# Estimates from a network trained on simulations (not simulated directly)

When the tetragonal Sc4TiN5(001) surface (#139) is calculated with ML-RPBE, the adsorption energy of O by RPBE is 0.35 eV. We ran ML-RPBE on the (001) surface of NaLiAl3SbTe4 (Amm2) and found that its adsorption energy of O by RPBE is 0.98 eV. When the (111) surface of CaDy2S4 (P2/m) is calculated with ML-BEEF-vdW, on RPBE's structures, the adsorption energy of N by BEEF-vdW is 1.53 eV. We ran ML-RPBE on the orthorhombic Pd5Te3(021) surface (#59) and found that its adsorption energy of C by RPBE is 3.65 eV. We ran ML-RPBE on the hexagonal Re3Pd(0001) surface (#194) and found that its adsorption energy of CO by RPBE is -1.59 eV. When the orthorhombic Pd3Co4(001) surface (#67) is calculated with ML-RPBE, the adsorption energy of H by RPBE is -0.15 eV. We ran ML-RPBE on the (001) surface of HfCoGe2 (P4/nmm) and found that its adsorption energy of O by RPBE is -0.92 eV. When the (110) surface of Hf2ReAg (Fm-3m) is calculated with ML-RPBE, the adsorption energy of H by RPBE is -0.89 eV. We ran ML-RPBE on the (110) surface of LaScAgAl (F-43m) and found that its adsorption energy of H by RPBE is -0.69 eV. When the hexagonal Zr2YN(10-10) surface (#194) is calculated with ML-RPBE, the adsorption energy of CO by RPBE is -2.62 eV. When the cubic WZn(110) surface (#221) is calculated with ML-RPBE, the adsorption energy of OH by RPBE is -0.81 eV. When the (01-18) surface of ScZr3Co8 (R3m) is calculated with ML-RPBE, the adsorption energy of CH3 by RPBE is 0.13 eV.